Dy₄SbO₂ in Cmcm, (012) slab
functional: ML-r²SCAN
E_vac − E_F: 3.1 eV

TlZr3F15 in R-3c
functional: ML-r²SCAN
electron effective mass: 1.4 m₀

ordered Sn₀.₇₅Ge₀.₂₅Te in P4/mmm
functional: ML-r2SCAN+rVV10
bulk modulus B_0: 49 GPa

AlB2-type YSi₂(101̄1) on AlGaAs₂(100) [zincblende (110)]
functional: ML-r2SCAN+rVV10 with HSE06 band edges
remark: this method failed a lab check
n-type Schottky barrier height: 0.9 eV